## C2/c Ta2O5(100) on 6H SiC(0001)A, fit 2
ML-r2SCAN+rVV10 with HSE06 band edges results
VBO (Ta2O5 relative to SiC): -1.95 eV

## melt-quenched amorphous silicon yttrium lanthanum oxide (Y/(Si+Y+La) = 0.34, La/(Si+Y+La) = 0.13)
ML-HSE06 results
remark: a learned potential made the glass
predicted electronic band gap taking tail states into account: 5.76 eV